# Estimates from a network trained on simulations for possibly hypothetical materials

ML-r2SCAN+rVV10 run on amorphous Ge54Zr28Ti11Bi7 oxide (remark: a learned potential made the glass) finished: E_form = -2.41 eV/atom
ML-r²SCAN run on β-Ga2O3(100) covered by TiCu2Al finished: areal energy density of the interface = -1.57 J/m^2